ML estimates for real and hypothetical materials:

With ML-r2SCAN, we obtain for crystalline Cr3Nb/a-ZrO2, with 7 O/nm² at the interface (remark: a learned potential made the glass; this method failed a lab check) an effective work function of 4.19 eV. Calculations on Fe2CuHf9 in P4/mmm, No. 123 with ML-r2SCAN yield a predicted band gap of 0.00 eV. Calculations on amorphous Ge64Si19Hf17 oxide with ML-r2SCAN with HSE06's shift (remark: a learned potential made the glass; this method failed a lab check) yield a predicted Tauc gap of 5.15 eV. Calculations on a-Si0.4Ge0.19Te0.18S0.15Se0.08 with an ML model of a learned potential yield a density of 3.69 g/cm³. Calculations on ruthenium aluminide (110)/zinc gallate (001) (spinel type) with ML-r2SCAN+rVV10 with HSE06 band edges yield an electron barrier of 0.77 eV. Calculations on a Co substitutional on Pb (CoPb) in PbTe in Fm-3m, No. 225 with ML-HSE06 (remark: further charges may be stable) yield a transition level above valence band (0/-1) of 0.91 eV. Calculations on MgV3Si2O8 in C2/c with ML-r2SCAN+U yield a bulk modulus of 173 GPa. Calculations on the MgAgScF6(11-20) surface in P312, No. 149 (from the bulk band edges) with ML-r2SCAN yield an ionization energy of 7.00 eV.